Properties predicted by machine learning for known or invented materials (not simulated directly):

Compound	Space group	Functional	Remark	Result
AlGaAs2(110) contacted by SrSi	-	ML-r2SCAN with HSE06 band edges	this method failed a lab check	electron barrier 0.76 eV
amorphous Si58K31B11 oxide	-	ML-r2SCAN+rVV10	a learned potential made the glass	density 2.20 g/cm³
AlCsMgS3	C2221	ML-r2SCAN+rVV10	-	electron effective mass 0.40 electron masses
ML WSi2N4 in contact with VTe2	-	ML-r2SCAN+rVV10	-	unrelaxed work of separation 0.29 J/m²